Neural-network predictions for known or invented materials (not calculations)

At the ML-DFT-r2SCAN level, Sr₆Ca₃Ce₄Al₁₄Cu₆ (space group P6̄m2) shows a plasma energy of 1.84 eV.